Surrogate-model predictions

Task: estimate the ML-estimated HSE06 result for Cl on C's site next to Zn on Si's site in 3C-SiC [F-43m].
Answer: binding energy (positive if they attract) (Cl_C(+2) + Zn_Si(-2) → Cl_C–Zn_Si(0)) 3.26 eV

Q: What does surrogate HSE06 give for the complex formed by a Ga monovacancy and a Mg-on-Ga substitution in GaN?
A: The binding energy (positive if they attract) (Mg_Ga(-1) + v_Ga(0) → Mg_Ga–v_Ga(-1)) is 0.03 eV.

Q: What does ML-predicted HSE06 give for Mn on Hf's site next to Y on Hf's site in monoclinic HfO2 [P21/c]?
A: The binding energy (positive if they attract) (Mn_Hf(-1) + Y_Hf(-1) → Mn_Hf–Y_Hf(-2)) is -0.01 eV.

Q: What does ML-HSE06 give for the complex formed by a Se-on-O substitution and a Ge-on-Al substitution in corundum (Al₂O₃)?
A: The binding energy (positive if they attract) (Ge_Al(-2) + Se_O(0) → Ge_Al–Se_O(-2)) is 0.87 eV.